Estimates for ideal, clean interfaces

LuRh2 (100) grown on Bi2Ir2O7 (100) | ML-estimated r²SCAN+rVV10 | work of separation: 4.5 J/m²
P63/mmc Zr(0001) on Pm-3m BaZrO3(110) | ML-estimated r²SCAN+rVV10 (remark: this method failed a lab check: work of separation) | work of separation: 2 J/m²
Fd-3m TiW(100) [bcc (100)] on P63mc CuI(11-20) | ML-estimated r²SCAN+rVV10 (remark: this method failed a lab check: work of separation) | work of separation: 1.8 J/m²
TiSi2 (111) [Fddd] grown on ScSe (100) | ML-estimated r²SCAN+rVV10 | work of separation: 1.2 J/m²
AuSn (10-10) grown on CoPt (001) | ML-estimated r²SCAN+rVV10 | work of separation: 2.7 J/m²
ZrB12 (100) grown on LaBi (100) | ML-estimated r²SCAN+rVV10 | work of separation: 1.7 J/m²
NiB (111) grown on PaAs (100) | ML-estimated r²SCAN+rVV10 | work of separation: 2.3 J/m²
SrHfO3 (001) grown on Ga2AsP (100) [zincblende (110)] | ML-estimated r²SCAN+rVV10 | work of separation: 1.3 J/m²